Mg(0001) on TaON(100) was studied in ML-r2SCAN+rVV10 (remark: this method failed a lab check), where its work of separation equals 1.5 J/m².
Within ML-r2SCAN+rVV10, Cu2HgSiTe4(110) on Nb2C(011) (remark: this method failed a lab check) is found to have a work of separation of 2.3 J/m².